These calculated values have been blurred a little, so none is exact.

System: Al in place of Ga or In at the interface of In0.25Ga0.75As on GaAs(001) (1.56×10¹⁴ per cm²); functional: approximate HSE06; segregation energy (from the interior of GaAs): -0.02 eV.
As for Sn on In's site next to a vacancy of In in bixbyite In2O3 (Ia-3), the metastable transition level below conduction band (0/-1) with approximate HSE06 comes out at 0.70 eV.
Entry for Mg substituting for Si at the interface between GaP and the Si(001) substrate (2D concentration of 1.69×10¹⁴ atoms per cm²): approximate HSE06 energy relative to the main interface site (in place of Si, in the interior of Si) = 1.5 eV.
For vacancy-assisted diffusion of substitutional Sn on Al sites in corundum Al2O3 (q = -2) (remark: 1 of the search's elastic bands or relaxations gave no result, which could hide a lower path), the approximate r2SCAN top of the highest hop in which the guest moves is about 2.03 eV.
Method: approximate r2SCAN+rVV10; property: work of separation; structure: Mg-terminated KMgF3 (001) covered by TiN (001) (remark: this method failed a lab check: a work of adhesion's change between two substrates); value: 1.32 J/m².
In the approximate r2SCAN description of the Li-Ti pair (Li_Mg–Ti_Mg) in B1 MgO, the transition level above valence band (0/-1) is about 4.57 eV.
What does approximate r2SCAN+rVV10 with HSE06 band edges give for the electron barrier of a film of cubic Rh (110) on orthorhombic MgSiN2 (010) (remark: this method failed a lab check: a barrier's change between two metals on one substrate)? 3.9 eV.
The approximate r2SCAN value of the migration barrier (along [0 1 0]) for interstitial Ag diffusion in ordered crystalline InGaZnO4 (q = +1) is about 0.2 eV.
Applied to the Y-vacancy pair (Y_Al–v_N) in wurtzite AlN (#186), approximate r2SCAN gives the transition level above valence band (+2/+1) as about -0.1 eV.
Using approximate r2SCAN+rVV10 with HSE06 band edges, we find that the conduction offset (film less substrate) for cubic SiC2N4 (100) on top of monoclinic HgCdO2 (100) is about 3.5 eV.
Density functional theory with approximate r2SCAN (VASP, relaxed) puts the shift of the electron barrier for the Sb dopant occupying Si site 1 in plane 1 of an amorphous Ni0.50Si0.50 contact to Si (1 Ni and 3 Si nearest neighbors, sample 4) at -0.2 eV.
Turning to Ag with Sb in solid solution (600 K), the approximate r2SCAN free energy of segregation to grain boundaries amounts to -0.1 eV.
The value we adopt for the approximate r2SCAN+rVV10 with HSE06 band edges electron barrier of a film of cubic TbZn (111) on SiO2 (101) [I-42d] (remark: this method failed a lab check: a barrier's change between two metals on one substrate; 4f levels left out) is about 2.09 eV.
For C on O's site next to Mg on Hf's site in HfZrO4 (Pc, an ordered alloy), the approximate HSE06 metastable transition level below conduction band (-2/-3) is about 1.7 eV.
